Q: What does ML-r2SCAN give for Ca4PtTi2 (R-3m)?
A: The ρ × λ (worst axis) is 63 ×10⁻¹⁶ Ω m².